BaScPd2Ga2 (P-3m1, #164) by ML-r²SCAN -> interband contribution to ε2 at 3 eV 8.5
Gd2ScCo2Cu2Si2 (P3m1, #156) by ML-r²SCAN -> interband contribution to ε2 at 3 eV 11.7